L12 DyAl3; ML-r²SCAN, from the Fermi surface; direction-averaged plasma frequency 6.1 eV